Calculated results with some random noise added

crystal & space group & case & functional & remark & result \\
\hline
monoclinic ZrO2 & P21/c & Cl on O's site next to Ga on Zr's site & approximate HSE06 hybrid DFT & - & E$_{bind}$ (positive = bound) for neutral defects 5.69 eV \\
ordered Hf$_{0.5}$Zr$_{0.5}$O$_2$ & Pc & Si-Sr pair ($\mathrm{Si_{Hf}}$–$\mathrm{Sr_{Hf}}$), ordered mixed crystal & approximate HSE06 hybrid DFT & the host may rearrange around Si_Hf–Sr_Hf(0) & E$_{bind}$ (positive = bound) for neutral defects 1.84 eV \\
baddeleyite-type hafnium oxide & - & La-Nb pair ($\mathrm{La_{Hf}}$–$\mathrm{Nb_{Hf}}$) & approximate HSE06 hybrid DFT & - & ε(2+/1+) − E$_v$ 0.51 eV \\
4H-silicon carbide & - & F-Mg pair ($\mathrm{F_{C}}$–$\mathrm{Mg_{Si}}$) & approximate HSE06 hybrid DFT & at or just beyond a band edge in HSE06 & ε(2+/1+) − E$_v$ -0.36 eV \\
cubic diamond (carbon) & - & O-Sn pair ($\mathrm{O_{C}}$–$\mathrm{Sn_{C}}$) & approximate HSE06 hybrid DFT & - & E$_{bind}$ (positive = bound) for ($\mathrm{O_{C}}$–$\mathrm{Sn_{C}}$)$^{2-}$ formed from $\mathrm{O_{C}}^{2-}$ + $\mathrm{Sn_{C}}^{0}$ 5.47 eV \\
gallium arsenide (GaAs) & - & Mg-Zn pair ($\mathrm{Mg_{Ga}}$–$\mathrm{Zn_{Ga}}$) & approximate HSE06 hybrid DFT & Mg_Ga–Zn_Ga(-1) may not be converged & E$_{bind}$ (positive = bound) for neutral defects -0.37 eV \\
α-Al2O3 & R-3c & C on Al's site next to Cl on O's site & approximate HSE06 hybrid DFT & C_Al–Cl_O(-4) can rearrange into a lower defect; C_Al–Cl_O(-4) has rearranged away from the named sites; C_Al–Cl_O(-4) may not be converged; C_Al–Cl_O can rearrange into a lower defect; the host may rearrange around C_Al(-3); the host may rearrange around Cl_O(-1) & E$_{bind}$ (positive = bound) for ($\mathrm{C_{Al}}$–$\mathrm{Cl_{O}}$)$^{4-}$ formed from $\mathrm{C_{Al}}^{3-}$ + $\mathrm{Cl_{O}}^{1-}$ 5.79 eV \\
silicon (Si) & - & Sb-F pair ($\mathrm{Sb_{Si}}$–$\mathrm{F_{i}}$) & approximate HSE06 hybrid DFT & - & ε(2+/0) − E$_v$ 0.2 eV \\
bixbyite indium oxide & Ia$\bar{3}$ & Mo replacing In & approximate HSE06 hybrid DFT & - & ε(3+/2+) − E$_v$ 1.97 eV \\
aluminum nitride (AlN) & - & C-Mg pair ($\mathrm{C_{N}}$–$\mathrm{Mg_{Al}}$) & approximate HSE06 hybrid DFT & C_N–Mg_Al(+4) can rearrange into a lower defect; C_N–Mg_Al(+4) may not be converged; C_N(+4) may not be converged & E$_{bind}$ (positive = bound) for ($\mathrm{C_{N}}$–$\mathrm{Mg_{Al}}$)$^{4+}$ formed from $\mathrm{C_{N}}^{4+}$ + $\mathrm{Mg_{Al}}^{0}$ 3.51 eV \\
zircon-type hafnium silicate & - & Si-Ti pair ($\mathrm{Si_{Hf}}$–$\mathrm{Ti_{Hf}}$) & approximate HSE06 hybrid DFT & - & E$_c$ − ε(0/1-) 3.66 eV \\
SiO2 & P3221 & Na migration by the interstitial mechanism, α-quartz, charge +1 & approximate HSE06 hybrid DFT & - & migration barrier along [0 0 1] 0.63 eV \\
β-gallium oxide & C2/m & Cl-Zr pair ($\mathrm{Cl_{O}}$–$\mathrm{Zr_{Ga}}$) & approximate HSE06 hybrid DFT & the host may rearrange around Cl_O–Zr_Ga(0); at or just beyond a band edge in HSE06 & ε(2+/0) − E$_v$ 5.1 eV \\
gallium nitride (GaN) & - & Sc-Li pair ($\mathrm{Sc_{Ga}}$–$\mathrm{Li_{i}}$) & approximate HSE06 hybrid DFT & - & E$_{bind}$ (positive = bound) for ($\mathrm{Sc_{Ga}}$–$\mathrm{Li_{i}}$)$^{1+}$ formed from $\mathrm{Sc_{Ga}}^{0}$ + $\mathrm{Li_{i}}^{1+}$ -0.18 eV \\
ZrSiO4 & I41/amd & Zr vacancy & approximate HSE06 hybrid DFT & v_Zr(-4) may not be converged & E$_c$ − ε(2-/4-) 4.58 eV \\